Crystal & Space group & System & Theory & Remark & Result \\
\hline
BeTe2Zn & R3m, no. 160 & absolute temperature 300 K & ML-r²SCAN+rVV10 & - & isotopically pure lattice thermal conductivity 27 W/m-K \\
AlVZr & Pmm2, no. 25 & - & ML-r²SCAN & - & estimated energy band gap 0.0 eV \\
Ti4MnIr & P4/mmm & (102) surface & ML-r²SCAN & - & work function 4.2 eV \\
a-Zn-W-Si-O (cation ratio Zn:W:Si = 53:30:17) & - & - & ML-r²SCAN with HSE06's shift & a learned potential made the glass; this method failed a lab check & estimated Eg (Tauc) 4.3 eV \\
GeN2Sr2 & Cmce, no. 64 & - & ML-r²SCAN & - & G-modulus 39 GPa \\
PtS2 (platinum disulphide) & P-3m1, no. 164 & interstitial hydrogen, Δμ at the growth limit of lowest defect ΔHf & ML-r²SCAN+rVV10 with HSE06 band edges & further charges may be stable & defect formation energy at mid-gap 1.4 eV \\
NiAl (110) in contact with thortveitite-type Y2Si2O7 (110) & - & - & ML-r²SCAN+rVV10 & this method failed a lab check & W_sep 1.0 J/m^2 \\
Ir–BAs (001) interface & - & - & ML-r²SCAN & - & interfacial energy 1.1 J/m^2 \\